Neural-network predictions for known or invented materials (not calculations).

Ca2B5C7 (space group Pmm2)
functional: ML-r²SCAN
B_0: 145 GPa

layered perovskite KLaTiO4
functional: ML-HSE
static ε_r: 24

Pm-3m NbRh3(110) on F-43m TiPtGe(110)
functional: ML-r2SCAN+rVV10 with HSE06 band edges
remark: this method failed a lab check
n-type barrier height: 1.1 eV

TiInO2 (01-12) (space group R-3m)
functional: ML-r²SCAN
work function: 3.7 eV

Ir(110)/monolayer HfS2 contact
functional: ML-r2SCAN+rVV10
unrelaxed interfacial cleavage energy: 2.1 J m⁻²

K3Sb (potassium antimonide) (space group Fm-3m)
functional: ML-r²SCAN
isotopically pure average lattice thermal conductivity at 300 K (r2SCAN, BTE): 0.7 W/(m K)

hexagonal close-packed Os(0001) deposited on orthorhombic inverse perovskite Sr3SiO(100)
functional: ML-r2SCAN+rVV10
remark: this method failed a lab check
work per unit area to separate the interface into two free surfaces: 1.9 J m⁻²

cubic Ir(111)/monoclinic HfSe3(10-1) interface, coincidence cell 2
functional: ML-r2SCAN+rVV10 with HSE06 band edges
remark: this method failed a lab check
n-type barrier height: 0.6 eV

Ti (space group P63/mmc), dilute Ca solute
functional: ML-r2SCAN+rVV10
heat of solution with respect to the pure elemental solute: 2.2 eV

bct In(101)/rhombohedral KDyS2(0001) interface
functional: ML-r2SCAN+rVV10 with HSE06 band edges
remark: this method failed a lab check; 4f levels left out
n-type barrier height: 2.7 eV

Ca0.5Pb0.5TiO3/SrHf0.25Sn0.75O3 on SrTiO3(001)
functional: an ML model of a dielectric-dependent hybrid with spin–orbit coupling
remark: this method failed a lab check
valence-band offset (first layer minus the second layer): 2.0 eV

Sc5Sn2TePt6 (space group Cmmm)
functional: ML-r²SCAN
B_0: 124 GPa

Pd(100)/monolayer Sb2Te3 contact
functional: ML-r2SCAN+rVV10
unrelaxed interfacial cleavage energy: 2.4 J m⁻²

Lu6Ge4O17 (space group P2/c)
functional: ML-HSE
electronic part of the relative permittivity (ε_el): 3.2

Nb3V3Sb2 (0 0 1) (space group Pmm2)
functional: an ML model of the study of adsorption in HSE06+D4 (starting from r2SCAN's structures)
adsorption energy of hydrogen from HSE06 with the D4 dispersion correction: -1.3 eV

LiMnO3 (space group Pnnm)
functional: ML-r²SCAN
G-modulus: 64 GPa

CdSi2Ag4Ir2S10 (space group Cc), substitutional Ca on the Ag site
functional: ML-r2SCAN+rVV10 with HSE06 band edges
remark: further charges may be stable
(0/+) level relative to the valence band maximum: 1.9 eV

I-42d SiO2(001) on Imm2 SrSi6N8(100)
functional: ML-r2SCAN+rVV10 with HSE06 band edges
valence-band offset (film minus the substrate): -2.5 eV

ZnHg4As3PO10 (1 0 -1) (space group P21/c)
functional: ML-r2SCAN+rVV10
ionisation energy: 6.7 eV

HfIr3/β-Ga2O3(100) metal-semiconductor junction
functional: ML-r2SCAN with HSE06 band edges
remark: this method failed a lab check
n-type barrier height: 0.4 eV

V5Mn4P4 (space group I4/m)
functional: ML-r²SCAN
ΔE_f: -0.7 eV/atom

largely disordered CaNb/amorphous Al2O3 stack
functional: ML-r²SCAN
remark: a learned potential made the glass
work of separation with slabs frozen at the interface geometry: 3.6 J m⁻²

MnSnO(PO4) (space group P-31m)
functional: ML-r2SCAN+U
hole effective mass: 8 m_e

Fe4Co2Si15 (space group P63/mmc)
functional: ML-r²SCAN
direction-averaged coefficient of linear thermal expansion (CLTE) at 300 K: 8 ppm/K